# Machine-learning estimates

With an ML model of a dielectric-dependent hybrid + spin-orbit coupling, we obtain for SrHfO3/BaxPb1−xHfO3 (x = 0.5) (substrate: Sr0.5Pb0.5SnO3(001)) (remark: this method failed a lab check) a VBO (first layer relative to the second layer) of -0.91 eV.